These calculated values have been blurred a little, so none is exact

Compound; Symmetry; Case; Theory; Remark; Result
α-quartz SiO2; -; complex of a tin substitutional on silicon and a tin substitutional on silicon; approximate HSE06 hybrid DFT; -; E_b for neutral defects (energy cost of separating the pair) -0.17 eV
alpha-Al2O3; R-3c, no. 167; complex of a calcium substitutional on aluminum and an yttrium substitutional on aluminum; approximate HSE06 hybrid DFT; -; E_b for Ca_Al^+ + Y_Al^+ → (Ca_Al–Y_Al)^2+ (energy cost of separating the pair) 0.29 eV
wurtzite GaN; P63mc, no. 186; complex of a manganese substitutional on gallium and a zinc substitutional on gallium; approximate HSE06 hybrid DFT; -; E_b for Mn_Ga^0 + Zn_Ga^- → (Mn_Ga–Zn_Ga)^- (energy cost of separating the pair) 0.35 eV
w-AlN; -; complex of a beryllium substitutional on aluminum and a nitrogen vacancy defect; approximate HSE06 hybrid DFT; -; E_b for neutral defects (energy cost of separating the pair) 4.39 eV
monoclinic HfO2; P21/c; Lu on Hf's site next to Lu on Hf's site; approximate HSE06 hybrid DFT; -; E_b for Lu_Hf^- + Lu_Hf^- → (Lu_Hf–Lu_Hf)^2- (energy cost of separating the pair) -0.32 eV
monoclinic ordered Hf0.5Zr0.5O2; Pc, no. 7; complex of an aluminum substitutional on hafnium and a scandium substitutional on hafnium, alloy in an ordered configuration; approximate HSE06 hybrid DFT; -; E_b for E_F at the CBM (energy cost of separating the pair) 0.14 eV
cubic GaAs; -; complex of a gallium-on-arsenic antisite defect and a hydrogen interstitial defect; approximate HSE06 hybrid DFT; -; E_b for Ga_As^2- + H_i^+ → (Ga_As–H_i)^- (energy cost of separating the pair) 1.47 eV
β-Ga2O3; C2/m, no. 12; complex of a nitrogen substitutional on oxygen and a tin substitutional on gallium; approximate HSE06 hybrid DFT; -; E_b for N_O^+ + Sn_Ga^+ → (N_O–Sn_Ga)^2+ (energy cost of separating the pair) -0.36 eV
monoclinic ZrO2; P21/c, no. 14; complex of a silicon substitutional on zirconium and an yttrium substitutional on zirconium; approximate HSE06 hybrid DFT; "the host may rearrange around Si_Zr–Y_Zr(+1); the host may rearrange around Y_Zr(+1)"; E_b for Fermi level at the host's own trapped hole's level (energy cost of separating the pair) 0.38 eV
zinc-blende SiC; -; complex of an aluminum substitutional on silicon and an oxygen substitutional on carbon; approximate HSE06 hybrid DFT; -; E_b for E_F at midgap (energy cost of separating the pair) 2 eV
wurtzite ZnO; P63mc, no. 186; complex of a nitrogen substitutional on oxygen and a sulfur substitutional on oxygen; approximate HSE06 hybrid DFT; "N_O–S_O can rearrange into a lower defect; the host may rearrange around N_O(+3)"; E_b for N_O^3+ + S_O^0 → (N_O–S_O)^3+ (energy cost of separating the pair) 1 eV
zinc-blende GaP; F-43m, no. 216; complex of an oxygen substitutional on phosphorus and a silicon substitutional on gallium; approximate HSE06 hybrid DFT; O_P–Si_Ga(-2) has rearranged away from the named sites; E_b for O_P^- + Si_Ga^+ + 2 e⁻ → (O_P–Si_Ga)^2- (energy cost of separating the pair) 1.51 eV